Estimates, from a fitted model

# ML-estimated coefficient of thermal conductivity [W/(m K)]; ML-estimated highest phonon frequency [meV]; ML-estimated Young's modulus [GPa]
CdSnSb₂: 3.41 23.6 48.3
AlBiMgTe4: 0.63 39.5 41.1
HoMg₈SiAgSn₄: 9.5 37.5 79
Mn₂FeTaSe₆: 1.65 32.6 59
Zr0.6Ti0.4CoSb: 12.1 33.4 196
K₄Fe₂S₅: 2.11 49.5 28.3
EuZn2F2: 4.67 33.8 81
InCoO₃: 8.6 81.3 219
GeMg₂Sb₂: 2.39 32.0 64
MgP₂Sn: 7.8 45.9 74
KSmZr₂O₆: 2.76 97.1 202
NaRb2I3: 0.88 14.6 15.0
MgGeAs₂: 8.4 38.8 71
K5SiP3: 1.25 66.1 26.1
ZrSi₀.₈Ge₀.₂Se: 16.5 42.6 176
Lu₂Ge₂S₇: 1.88 53.6 66
CoSeSn: 3.40 34.8 152
In₀.₉₅As₀.₀₅Se: 2.77 27.1 39.2
CrSi₀.₄Sn₀.₆Te₃: 0.96 49.7 43.5
AgRbI2: 0.329 15.0 16.1
CaSb₂Ga₂O₇: 1.91 101 64
CrAgGe2O6: 2.80 109 127
BaNaAs: 1.36 21.9 50
Fe₁.₉₉Sn₀.₀₁O₃: 10.4 79.1 223